Please note that all values here are machine-learned estimates of the indicated method's results, not actual calculations or measurements. Some random noise has been added.

Estimated binding energy (positive if they attract) (between neutral defects) for the Cl-Se pair (Cl_C–Se_C) in 3C-SiC (surrogate HSE): 0.1 eV.
Our surrogate r2SCAN+rVV10 estimate of the relaxed work of separation (cost per unit area of detaching the film, with the impurity on the more favourable face) for the Au(111)/TiN(001) (rock salt type) boundary decorated with 5.6 atoms of sulfur per square nanometre (remark: this method has passed no lab check, and failed one on pairs that react) is 1.79 J m-2.
In the surrogate r²SCAN description of an interstitial manganese atom at the Si(111) face beneath a layer of Au (remark: an idealized interface), the segregation energy is -1.23 eV.
For a system consisting of a vacancy whose nearest neighbours include three Zn and one Al in diamond-cubic germanium, the surrogate HSE cluster binding energy (isolated neutral vacancy and dopants minus the neutral cluster) is 3.0 eV.
At the surrogate r²SCAN level, the dopant segregation energy for sulfur occupying one Ge site at the boundary between Ge(001) and a film of HfW2 (relaxed from COD 1538989) (remark: an idealized interface) is about -3.20 eV.
Note on Ru(0001) on TaB(111) (CrB type) with oxygen at a dose of 8.2e14 cm^-2 trapped beneath the film (remark: this method has passed no lab check, and failed one on pairs that react): relaxed separation work (lower of the values for leaving the impurity on the film or on the substrate) with surrogate r2SCAN+rVV10 is 1.5 J m-2.
The value we adopt for the surrogate r²SCAN interfacial segregation energy of an extra oxygen atom between lattice sites at the buried interface of Pt3Si-covered Ge(001) (remark: an idealized interface) is about -1.21 eV.
For an extra ruthenium atom between lattice sites at the interface between Ca5Si3 (relaxed from COD 1525743) and Ge(111) (remark: an idealized interface), we find the surrogate r²SCAN segregation energy per atom (most stable interface position minus a position inside the semiconductor) to be -1.91 eV.
In this work, the segregation energy for a single scandium interstitial sitting between the ZrSi2 film and the Ge(001) surface (remark: an idealized interface) at the surrogate r²SCAN level is about -2.1 eV.
We consider the vacancy-F pair (VZr–FO) in zircon (ZrSiO4), for which the surrogate HSE complex binding energy for neutral defects (isolated defects minus complex) is about 5.91 eV.
Modelling a layer of Al(111) on a substrate of TaN(11-20) (ε-TaN structure) with oxygen impurities at 1.0e15 cm⁻² sandwiched between them (remark: not checked against measurements) with surrogate r²SCAN, one finds that the work of separation (relaxed separated slabs minus the joined interface, per unit area, with the impurity on its preferred side) is 1.5 J m-2.
For iron at an interstitial site at the plane of contact between Mg and Si(110) (remark: an idealized interface), we find the surrogate r²SCAN interface segregation energy to be about -1.2 eV.
Estimated relaxed work of separation (impurity left on the energetically preferred surface) for Rh(111) deposited over carbon impurities at 6.3e14 cm⁻² on Pt-terminated PtCoO2(0001) (delafossite type) (remark: not checked against measurements) (surrogate r²SCAN): 4.23 J m-2.
Next is the Pb(111)/B-terminated VB2(0001) (aluminium diboride type) interface after the addition of sulfur impurities at 1.0e15 cm⁻² (remark: not checked against measurements), where surrogate r²SCAN puts the relaxed adhesion energy (work per area to split the interface, minimized over which surface keeps the impurity) at 0.6 J m-2.
Within surrogate r2SCAN+rVV10, the relaxed work of separation (impurity left on the energetically preferred surface) for Ag(111) in contact with W-terminated WC(0001) (tungsten carbide type) across an interface containing hydrogen at an areal density of 5.9 nm^-2 (remark: this method has passed no lab check, and failed one on pairs that react) comes to 2.27 J m-2.
What does surrogate HSE give for the complex binding energy for neutral pair from neutral constituents (energy released on pairing) of the Sc(i)-S(O) complex in ZnO? -0.2 eV.
In the surrogate r2SCAN+rVV10 description of a film of Co(0001) on SiO2(101) (α-cristobalite structure) with 9.8 atoms/nm² of carbon at the interface (remark: this method failed a lab check: a work of adhesion's change between two substrates), the relaxed work of separation is 0.21 J m-2.
